| Compound | Space group | Case | Theory | Remark | Result |
|---|---|---|---|---|---|
| Mg3Si–amorphous HfO2 interface | - | - | ML-r²SCAN | a learned potential made the glass | unrelaxed work of separation 2.18 J/m² |
| strontium titanate | Pnma | vacant O site (VO) | ML-DD-RSH-CAM | further charges may be stable | transition level above valence band (+1/0) 4.34 eV |
| Cs2NdTbTe4 | Pmma | - | ML-r²SCAN | - | formation energy -1.68 eV/atom |
| amorphous Si87Nb13 oxynitride with 49% N | - | - | ML-r2SCAN with HSE06's shift | a learned potential made the glass; this method failed a lab check | estimated Tauc gap 3.48 eV |